ML-RPBE predicts that a (0001)-oriented surface of rhombohedral AuIn$_{2}$Sn (R-3m, no. 166) has an adsorption energy of C by RPBE of 4.51 eV.
ML-r²SCAN+U gives hexagonal Br$_{8}$Cl$_{16}$Mg$_{6}$Ti$_{9}$ (P-6m2, no. 187) a hole mass of 5.6 m_e.
an ML model of a learned potential gives amorphous Sb46Se24Mg24Sr6 oxide a density of 4.14 g/cm³.
ML-r²SCAN+rVV10 with HSE06 band edges predicts that the BaF$_{2}$(110) [Fm-3m]/YNiSb(110) [F-43m] heterojunction has a valence offset (film less substrate) of -6.73 eV.
ML-HSE06 gives monoclinic GeO$_{8}$SnV$_{2}$ (C2/c, no. 15) an estimated band gap of 2.39 eV.
ML-r²SCAN+rVV10 on a learned potential's paths gives S vacancy ($\mathrm{V_{S}}$) diffusion in tetragonal Ba$_{2}$S$_{4}$Ti (I4/mmm, no. 139) (ion charge: -2, path: the easiest) a migration barrier of 0.63 eV.
ML-r²SCAN+rVV10 predicts that orthorhombic Al$_{2}$Cs$_{3}$CuRb$_{2}$Te$_{6}$ (Pnma, no. 62) has a mean electron effective mass of 0.76 electron masses.
ML-r²SCAN+rVV10 predicts that CP2O5 (P1) has a hole mass of 3.8 m_e.
ML-r²SCAN with HSE06 band edges predicts that O-site F in orthorhombic zinc orthostannate (Cmmm, no. 65) (remark: further charges may be stable) has a transition level above valence band (+1/0) of 2.45 eV.
ML-HSE06 + SOC gives Ga$_{0.0625}$In$_{0.9375}$As/Ga$_{0.875}$In$_{0.125}$Sb, coherently strained to (001)-oriented GaSb (remark: this method failed a lab check) a hole barrier from the first layer into the second of -0.59 eV.
ML-r²SCAN+U+rVV10 gives TcO(OH)2 (C2/c) a bulk modulus of 92 GPa.
ML-r2SCAN gives the crystalline Y–a-HfSiO$_{4}$ interface, interfacial oxygen 4.5 nm⁻² (remark: a learned potential made the glass) a unrelaxed work of separation of 3.23 J/m².
ML-HSE06 predicts that LiCrVO4 (Imma) has an estimated band gap of 2.73 eV.
ML-r²SCAN with HSE06 band edges predicts that Te vacancy in TlIr3Sb2Te6 (C2/m) (in the growth that favours it most) (remark: further charges may be stable) has a formation energy with Fermi level in mid gap of 2.13 eV.
ML-r2SCAN gives a (112)-oriented surface of orthorhombic BaCs$_{2}$GeO$_{4}$ (Cmce, no. 64) a surface energy of 0.40 J/m².
ML-r2SCAN predicts that monoclinic Ba$_{3}$Ge$_{2}$Li$_{3}$N$_{6}$Na (C2/m, no. 12) (remark: without LO-TO splitting) has a highest zone-center phonon frequency of 696 cm⁻¹.